ML estimates for possibly hypothetical materials:

[ML-HSE06 with spin–orbit coupling] InAs0.1875P0.8125/Al0.1875Ga0.8125P on AlAs0.4375P0.5625(001) (remark: this method failed a lab check): hole barrier from the first layer into the second = 0.43 eV